Machine-learning estimates for known or invented materials

formula & space group & system & theory & WF [eV] \\
\hline
CaMnAs3 & Pbcm & (210) surface & ML-r2SCAN meta-GGA & 4.16 \\
(102)-oriented CaYPt2 surface & P4/mmm, tetragonal & - & ML-r2SCAN meta-GGA & 3.11 \\